## Al5Ga10Cu3S24 (P2_1), at a temperature of 300 K
ML-r2SCAN+rVV10 results
lattice thermal conductivity κ_pure of isotopically pure material: 5.3 W/m·K

## a-Al0.66Zr0.22Hf0.09La0.03O1.655
ML-r2SCAN with HSE06's shift results
remark: a learned potential made the glass; this method failed a lab check
predicted optical gap E_opt from Tauc extrapolation: 5.61 eV